Within ML-r²SCAN+rVV10 with HSE06 band edges, NaCuO$_3$ (0001) (R$\bar{3}$) with a K$_2$O (111) overlayer is found to have a valence offset (film less substrate) of 1.36 eV.